| Compound | Method | Remark | low-frequency dielectric constant |
|---|---|---|---|
| Ge17Te77Se6 glass | ML-r²SCAN | a learned potential made the glass | 28.1 |
| 62.9Ta2O5·27.6BaO·9.5Al2O3 glass | ML-r²SCAN | a learned potential made the glass | 16.3 |
| Al0.57Si0.43O0.686N0.686 glass | ML-r²SCAN | a learned potential made the glass | 8.6 |
| amorphous Ti6Se74S20 | ML-r²SCAN | a learned potential made the glass | 8.0 |
| amorphous S63Zn30Ga7 oxide | ML-r²SCAN | a learned potential made the glass | 6.63 |
| 54.7SiO2·24.2Al2O3·21.1HfO2 glass | ML-r²SCAN | a learned potential made the glass | 7.15 |
| P0.69Lu0.12Ta0.12Hf0.07O1.197N0.765 glass | ML-r²SCAN | a learned potential made the glass | 9.2 |
| amorphous S25Sb22Te43Se10 | ML-r²SCAN | a learned potential made the glass | 31.0 |
| Si0.76Al0.24O0.254N1.084 glass | ML-r²SCAN | a learned potential made the glass | 8.6 |
| non-crystalline In38Hf26Ge36 | ML-r²SCAN | a learned potential made the glass | 22.2 |
| Si22N50H28 glass (at.%, mass density 2.491 g cm⁻³) | ML-r²SCAN | a learned potential made the glass | 5.88 |
| In33Ga10Se57 glass | ML-r²SCAN | a learned potential made the glass | 17.3 |
| 47.1Ta2O5·47.1SiO2·5.9TiO2 glass | ML-r²SCAN | a learned potential made the glass | 12.0 |
| Al0.45Hf0.36Y0.19O0.966N0.476 glass | ML-r²SCAN | a learned potential made the glass | 16.1 |
| Ga11As32Se57 glass | ML-r²SCAN | a learned potential made the glass | 12.5 |
| Si0.54Ca0.46O0.869N0.448 glass | ML-r²SCAN | a learned potential made the glass | 10.5 |
| Si0.84Mg0.16O0.534N0.871 glass | ML-r²SCAN | a learned potential made the glass | 7.9 |
| Si57N35H8 glass (at.%, mass density 2.984 g cm⁻³) | ML-r²SCAN | a learned potential made the glass | 13.3 |
| 33.3Ta2O5·41.3PbO·25.3WO3 glass | ML-r²SCAN | a learned potential made the glass | 18.6 |
| 54HfO2·42BaO·4TiO2 glass | ML-r²SCAN | a learned potential made the glass | 15.6 |
| (GeO2)0.62(ZrO2)0.38 glass | ML-r²SCAN | a learned potential made the glass | 11.4 |
| amorphous Y72La28 oxide | ML-r²SCAN | a learned potential made the glass | 20.3 |
| (PbO)0.75(SrO)0.25 glass | ML-r²SCAN | a learned potential made the glass | 16.5 |
| In6Ge16Te7S71 glass | ML-r²SCAN | a learned potential made the glass | 8.2 |
| amorphous Ni58Sr42 oxide | ML-r²SCAN | a learned potential made the glass | 12.6 |
| amorphous Ta42Bi27Ba26Ga5 oxide | ML-r²SCAN | a learned potential made the glass | 17.6 |
| amorphous Ti44Ca34Si22 oxide | ML-r²SCAN | a learned potential made the glass | 14.9 |
| Ge29As23Se29S19 glass | ML-r²SCAN | a learned potential made the glass | 11.6 |
| Si0.57Ca0.19Al0.19Ba0.05O0.603N0.708 glass | ML-r²SCAN | a learned potential made the glass | 9.7 |
| Si24B28C36H12 glass (at.%, mass density 2.895 g cm⁻³) | ML-r²SCAN | a learned potential made the glass | 13.2 |
| Ag31Se64S5 glass | ML-r²SCAN | a learned potential made the glass | 20.9 |
| 70.2SnO2·25.1SiO2·4.7Ga2O3 glass | ML-r²SCAN | a learned potential made the glass | 11.5 |